Estimates, from a fitted model

# ML-estimated thermal conductivity [W m⁻¹ K⁻¹]; ML-estimated polycrystalline Young's modulus [GPa]; ML-estimated melting point [K]; ML-estimated modulus of compression [gigapascals]
CdLiI2Cl = 0.52, 23.1, 680, 20.0
RbPrO2 = 2.6, 108, 2000, 75
Rb3Bi2I6F3 = 0.31, 20.4, 760, 16.7
N2VP4 = 11, 165, 1300, 93
SrFeS2 = 2.1, 69, 1600, 56
Zr5.95In0.68Ga0.17Te2.2 = 4.7, 135, 1900, 102
CoGeSe3 = 3.7, 52, 1000, 35.3
TlRb9S5 = 0.74, 20.4, 970, 18.4
NdSbSe2O = 1.5, 71, 1300, 61
Ca6GdHfBi3O14 = 1.2, 112, 1700, 91
YBi2Br9 = 0.39, 18.4, 650, 14.2
CaCuS2 = 2.4, 65, 1300, 62
Ca2Mg16Si2Sn7 = 2.2, 79, 1100, 45.8
MnFeF4 = 3.0, 83, 1300, 92
Li3TlBr4 = 0.56, 23.4, 680, 18.7
Na0.1Li0.9BeSb = 5.8, 81, 1200, 45.9
Cu3TiS3.9Se0.1 = 3.4, 65, 1300, 52
Hf2P7Pd12 = 3.6, 120, 1400, 165
Na17Cd8Si3As15 = 1.1, 49.0, 1100, 36.3
CaCeMn2Ag3P4 = 1.4, 112, 1400, 79
MnPO3 = 3.7, 103, 1300, 98
RbAlSe2 = 1.2, 22.2, 1100, 19.1
RhSeF = 6.7, 73, 1200, 59
Er6ZrSe2 = 3.8, 86, 1800, 65